# Neural-network predictions (not calculations)

- NbNi14Sn (P4/mmm): ML-r2SCAN absorption of a small sphere in water (400 to 700 nm) 13.3 μm²/μm³
- Ca2La2HfAl2GeO12 (P21): ML-r²SCANh, of the electrons alone, at long wavelengths refractive index 1.95